Surrogate-model predictions

At the ML-estimated r2SCAN+rVV10 level, the Fm-3m Ag(110)/I4/mcm Nb5Ge3(110) interface shows an ideal work of separation of 2.54 J/m^2.

According to ML-estimated r2SCAN+rVV10, the Pm-3m SrHg(111)/Fd-3m Ge(110) interface (remark: this method failed a lab check: work of separation) has an ideal work of separation of 1.67 J/m^2.

At the ML-estimated r2SCAN+rVV10 level, the Cmcm Hf3AlN(010)/Pnma MoGe2(100) interface shows an ideal work of separation of 4.43 J/m^2.

According to ML-estimated r2SCAN+rVV10, P6/mmm YGa2(0001) on I41/amd TiO2(101) (remark: this method failed a lab check: work of separation) has an ideal work of separation of 2.51 J/m^2.

According to ML-estimated r2SCAN+rVV10, the P4/nmm PbBrF(001)/F-43m InP(100) interface has an ideal work of separation of 0.48 J/m^2.

According to ML-estimated r2SCAN+rVV10, the P63/mmc TaS2(0001)/I4/mmm WSi2(101) interface has an ideal work of separation of 1.08 J/m^2.

At the ML-estimated r2SCAN+rVV10 level, the Pnma PtSi(100)/R-3m Pt2Te3(0001) interface shows an ideal work of separation of 0.91 J/m^2.

At the ML-estimated r2SCAN+rVV10 level, the P63/mmc Ti3Al(0001)/P4/nmm NdOBr(001) interface (remark: this method failed a lab check: work of separation) shows an ideal work of separation of 0.59 J/m^2.

According to ML-estimated r2SCAN+rVV10, the P63/mmc NiSb(10-10)/Pnma PbCl2(001) interface (remark: this method failed a lab check: work of separation) has an ideal work of separation of 0.27 J/m^2.

According to ML-estimated r2SCAN+rVV10, the P21/m ZrTe3(001)/Pa-3 CuS2(100) interface has an ideal work of separation of 0.32 J/m^2.

At the ML-estimated r2SCAN+rVV10 level, the Im-3m Ta(100)/P63/mmc Ru(10-11) interface shows an ideal work of separation of 5.37 J/m^2.

According to ML-estimated r2SCAN+rVV10, Pnma PdSi(011) on Fm-3m YSe(100) has an ideal work of separation of 1.8 J/m^2.